Calculated results with some random noise added

A single La atom replacing Hf adjacent to one Si atom in place of a host Hf atom in monoclinic HfO2 was studied in approximate HSE06 (remark: the host may rearrange around La_Hf–Si_Hf(+2); the host may rearrange around La_Hf(+1)), where its binding energy associated with La_Hf(+1) + Si_Hf(+1) → La_Hf–Si_Hf(+2) equals 0.92 eV.